# Machine-learning estimates

1. Ba5Sb2OS in P4/mmm: ML-r²SCAN+rVV10 electron mass (along c) 1.08 m_e
2. ZrSn2O6 in R-3m, No. 166: ML-r²SCAN+rVV10 Poisson ratio 0.289
3. trigonal La2O2Se(0001)/cubic SrTiO3(110): ML-r²SCAN+rVV10 shortest distance across 2.07 Å
4. La2CrO5 in Pnma: ML-r²SCAN+U shifted to the HSE06 gap refractive index at 589 nm 2.06